Properties predicted by machine learning for known or invented materials.

Calculations on rhombohedral KFrC2Cl6 (R3) with ML-r2SCAN+rVV10 yield a distance to the next valence band of 0.006 eV.
Calculations on rhombohedral Ca2CuO2Cl (R-3m) with ML-r2SCAN yield a distance to the next valence band of 0.001 eV.
With ML-r2SCAN, we obtain for hexagonal Na5AgAs2 (P63/mmc) a distance to the next valence band of 0.001 eV.
With ML-r2SCAN, we obtain for monoclinic AgTlZrSe3 (P21/m) a distance to the next valence band of 0.219 eV.
With ML-r2SCAN, we obtain for rhombohedral YAl3B10S12O9 (R32) a distance to the next valence band of 0.015 eV.
Calculations on CaAg2SnF8 (P2/m) with ML-r2SCAN yield a distance to the next valence band of 0.135 eV.
Calculations on Cs2CuVS4 (Fddd) with ML-r2SCAN+rVV10 yield a distance to the next valence band of 0.001 eV.
Calculations on monoclinic Na3SbAs2Se6 (Cc) with ML-r2SCAN+rVV10 yield a distance to the next valence band of 0.087 eV.
With ML-r2SCAN, we obtain for triclinic (C4H6O4)(CH4N2S)2 (P-1) a distance to the next valence band of 0.069 eV.
Calculations on triclinic Rb2LiNbSe4 (P-1) with ML-r2SCAN+rVV10 yield a distance to the next valence band of 0.013 eV.
Calculations on triclinic C20H20Br4Cl2N4 (P-1) with ML-r2SCAN+rVV10 yield a distance to the next valence band of 0.100 eV.
Calculations on triclinic K2Sr3V2PdPb3O16 (P-1) with ML-r2SCAN yield a distance to the next valence band of 0.110 eV.
With ML-r2SCAN+rVV10, we obtain for AcMg3Te2I5 (Pmn21) a distance to the next valence band of 0.042 eV.
Calculations on rhombohedral Na2KBiCl6 (R3) with ML-r2SCAN+rVV10 yield a distance to the next valence band of 0.590 eV.
With ML-r2SCAN, we obtain for monoclinic Cd2Si(P2O7)2 (C2/c) a distance to the next valence band of 0.002 eV.
With ML-r2SCAN, we obtain for AsCoO2 (P21/m) a distance to the next valence band of 0.186 eV.
With ML-r2SCAN+rVV10, we obtain for monoclinic C4H8Hf2OTe (P21/c) a distance to the next valence band of 0.015 eV.
With ML-r2SCAN+rVV10, we obtain for monoclinic C3H7Br2PO2Pb (C2/m) a distance to the next valence band of 0.065 eV.
With ML-r2SCAN, we obtain for cubic CsBaC3ClF9 (P213) a distance to the next valence band of 0.000 eV.
With ML-r2SCAN+rVV10, we obtain for orthorhombic C10H11Br4RbN2 (Cmc21) a distance to the next valence band of 0.001 eV.
With ML-r2SCAN, we obtain for tetragonal Mg2SnS4 (P4122) a distance to the next valence band of 0.004 eV.
Calculations on triclinic Se8H12Ga3 (P-1) with ML-r2SCAN+rVV10 yield a distance to the next valence band of 0.057 eV.
With ML-r2SCAN, we obtain for orthorhombic K2TiO3 (Cmcm) a distance to the next valence band of 0.015 eV.
With ML-r2SCAN+rVV10, we obtain for tetragonal Fr2SnBrCl5 (I4mm) a distance to the next valence band of 0.004 eV.